ML estimates for possibly hypothetical materials (not first-principles results)

In2ZnRbP3(010) (space group Ama2) / an ML model of the study of adsorption in HSE06+D4 (starting from r²SCAN+rVV10's structures) / CO adsorption energy (HSE06+D4) -0.40 eV
Ir6TaHfB8(11-21) (space group P-6) / an ML model of the study of adsorption in HSE06 (starting from r²SCAN+rVV10's structures) / HSE06 adsorption energy of CO -1.96 eV